Machine-learning estimates, not calculations

{"formula": "monoclinic HfO2", "case": "vacancy on the Hf sublattice directly beside a single Ag atom replacing Hf", "xc": "ML-predicted HSE06", "neutral binding energy [eV]": 1.2}